Machine-learning estimates, not calculations

With ML-estimated r²SCAN+rVV10, we obtain for Im-3m Li(110) on P63/mmc Al5C3N(0001) (remark: this method failed a lab check: work of separation) an ideal work of separation of 0.94 J m⁻².
With ML-estimated r²SCAN+rVV10, we obtain for P6/mmm magnesium diboride (0001)/Cmcm CsCuO(100) (remark: this method failed a lab check: work of separation) an ideal work of separation of 0.85 J m⁻².
Calculations on P-4m2 AlInAs2(001) [zincblende (100)]/I41/a strontium tungstate (001) with ML-estimated r²SCAN+rVV10 yield an ideal work of separation of 0.41 J m⁻².
Calculations on Pm-3m ZrRu(110) on Pbcn W2C(010) with ML-estimated r²SCAN+rVV10 yield an ideal work of separation of 4.63 J m⁻².
Calculations on C2/m Sr2Ru3O10(10-1)/P4/nmm neodymium oxybromide (001) with ML-estimated r²SCAN+rVV10 (remark: this method failed a lab check: work of separation) yield an ideal work of separation of 0.68 J m⁻².
Calculations on R3m nickel(II) sulfide (02-21)/Fm-3m nickel(100) with ML-estimated r²SCAN+rVV10 yield an ideal work of separation of 2.9 J m⁻².
With ML-estimated r²SCAN+rVV10, we obtain for Fd-3m LuRh2(100) on P63/mmc Ru(10-11) an ideal work of separation of 4.36 J m⁻².
Calculations on C2/m Ni3Sn4(001)/Fm-3m palladium(110) with ML-estimated r²SCAN+rVV10 yield an ideal work of separation of 3.6 J m⁻².
With ML-estimated r²SCAN+rVV10, we obtain for Imma BaAg2(011)/Fm-3m gold(110) an ideal work of separation of 2.01 J m⁻².
Calculations on Pnma dinickel germanide (001)/Fm-3m thorium(111) with ML-estimated r²SCAN+rVV10 yield an ideal work of separation of 3.87 J m⁻².
Calculations on P63/mmc Nb2AlC(0001)/Imm2 copper germanium telluride (101) with ML-estimated r²SCAN+rVV10 yield an ideal work of separation of 3.06 J m⁻².
Calculations on Pm-3m nickel monoaluminide (110)/R-3m barium orthovanadate (01-12) with ML-estimated r²SCAN+rVV10 (remark: this method failed a lab check: work of separation) yield an ideal work of separation of 0.69 J m⁻².
Calculations on P213 PdGa(100)/Fd-3m ZrW2(100) with ML-estimated r²SCAN+rVV10 yield an ideal work of separation of 3.77 J m⁻².
Calculations on R-3m Bi(0001) on Pm-3m ScPt3(100) with ML-estimated r²SCAN+rVV10 yield an ideal work of separation of 2.18 J m⁻².
With ML-estimated r²SCAN+rVV10, we obtain for R-3 Te4O9(0001)/F-43m cadmium telluride (111)B an ideal work of separation of 0.46 J m⁻².
Calculations on P63/mmc strontium(0001)/P63/mcm Y5Si3(0001) with ML-estimated r²SCAN+rVV10 yield an ideal work of separation of 1.31 J m⁻².
With ML-estimated r²SCAN+rVV10, we obtain for P4/mmm NbIr(110)/Pnma dicalcium germanide (001) (remark: this method failed a lab check: work of separation) an ideal work of separation of 2.34 J m⁻².
With ML-estimated r²SCAN+rVV10, we obtain for Fm-3m CaO(100) on I41/a SrMoO4(001) an ideal work of separation of 0.51 J m⁻².
With ML-estimated r²SCAN+rVV10, we obtain for yttrium orthosilicate (001) with a cerium(111) overlayer (remark: this method failed a lab check: a work of adhesion's change between two substrates) an ideal work of separation of 1.55 J m⁻².
With ML-estimated r²SCAN+rVV10, we obtain for P-6m2 WC(10-10) on P-4m2 HgCdTe2(001) [zincblende (100)] (remark: this method failed a lab check: work of separation) an ideal work of separation of 0.53 J m⁻².
With ML-estimated r²SCAN+rVV10, we obtain for P63/mmc samarium(0001)/Fm-3m cobalt disilicide (111) an ideal work of separation of 3.96 J m⁻².
With ML-estimated r²SCAN+rVV10, we obtain for Pm-3m cesium auride (110)/P2/c Lu2WO6(001) an ideal work of separation of 0.87 J m⁻².
With ML-estimated r²SCAN+rVV10, we obtain for Cc copper germanium sulfide (010)/Pm-3m lanthanum aluminate (110) an ideal work of separation of 1.37 J m⁻².
Calculations on I-4 Ti3Ge(101)/R-3c titanium(III) oxide (01-12) with ML-estimated r²SCAN+rVV10 yield an ideal work of separation of 2.7 J m⁻².
With ML-estimated r²SCAN+rVV10, we obtain for Pm-3m ZrRh3(111)/P4/mmm platinum manganese (101) an ideal work of separation of 4.43 J m⁻².
With ML-estimated r²SCAN+rVV10, we obtain for I4/mmm diplatinum silicide (101)/R-3m copper aluminum oxide (01-12) (remark: this method failed a lab check: work of separation) an ideal work of separation of 0.98 J m⁻².
With ML-estimated r²SCAN+rVV10, we obtain for P21/c molybdenum dioxide (010)/P42/mbc selenium dioxide (100) (remark: this method failed a lab check: work of separation) an ideal work of separation of 1.02 J m⁻².
With ML-estimated r²SCAN+rVV10, we obtain for Pm-3m strontium zirconate (100)/Pnma BaCu2Se2(100) an ideal work of separation of 1.33 J m⁻².
With ML-estimated r²SCAN+rVV10, we obtain for Pm-3m MgPd(110)/Fm-3m platinum(111) an ideal work of separation of 3.59 J m⁻².
Calculations on Fm-3m rubidium selenide (111)/Fm-3m calcium selenide (100) with ML-estimated r²SCAN+rVV10 yield an ideal work of separation of 0.22 J m⁻².
With ML-estimated r²SCAN+rVV10, we obtain for Fm-3m tantalum carbide (100)/P-4m2 HgCdTe2(001) [zincblende (100)] (remark: this method failed a lab check: work of separation) an ideal work of separation of 0.79 J m⁻².
With ML-estimated r²SCAN+rVV10, we obtain for I41/amd NbBO4(110)/Cmce Bi2TeO6(110) an ideal work of separation of 1.3 J m⁻².